Approximate values from a learned model for real and hypothetical materials

ZnSn2Bi (R3m)
functional: ML-r2SCAN+rVV10
predicted energy gap: 0.00 eV

tetragonal CaZnSbF (P4/nmm)
functional: ML-r²SCAN
predicted energy gap: 0.47 eV

monoclinic LaZnInTe₃ (Cm)
functional: ML-r2SCAN+rVV10
predicted energy gap: 0.96 eV

Ta2OsAl3 (P1)
functional: ML-r²SCAN
predicted energy gap: 0.00 eV

Ga4Po3S (R3m)
functional: ML-optB86b-vdW
predicted energy gap: 0.00 eV

BaNi3Ge9Sb2Ir10 (P-3m1)
functional: ML-r²SCAN
predicted energy gap: 0.00 eV

monoclinic Rh₂InTe (P2₁/c)
functional: ML-r2SCAN+rVV10
predicted energy gap: 0.00 eV

ZnV2Se4 (Pmn21)
functional: ML-r²SCAN
predicted energy gap: 0.09 eV